Output of a DFT surrogate

LaPd$_3$/Ge(111) Schottky junction; ML-r2SCAN with HSE06 band edges (remark: this method failed a lab check); E$_c$ − E$_F$ at the interface 0.6 eV
ZrOs/BeTe(001) Schottky junction; ML-r2SCAN with HSE06 band edges (remark: this method failed a lab check); E$_c$ − E$_F$ at the interface 1.7 eV
YPd$_3$/InAs(110) Schottky junction; ML-r2SCAN with HSE06 band edges (remark: this method failed a lab check); E$_c$ − E$_F$ at the interface -0.4 eV
CrP2 on Si(001); ML-r2SCAN with HSE06 band edges (remark: this method failed a lab check); E$_c$ − E$_F$ at the interface 0.5 eV
Rh$_2$Ge/Si(111) Schottky junction, with interfacial Ir; ML-r2SCAN with HSE06 band edges (remark: this method failed a lab check); E$_c$ − E$_F$ at the interface 0.7 eV
YB$_{12}$/Ge(110) Schottky junction; ML-r2SCAN with HSE06 band edges (remark: this method failed a lab check); E$_c$ − E$_F$ at the interface 0.5 eV
LaPd$_5$/BeTe(110) Schottky junction; ML-r2SCAN with HSE06 band edges (remark: this method failed a lab check); E$_c$ − E$_F$ at the interface 1.8 eV
PdGa/AlN(000$\bar{1}$) Schottky junction; ML-r2SCAN with HSE06 band edges (remark: this method failed a lab check); E$_c$ − E$_F$ at the interface 3.2 eV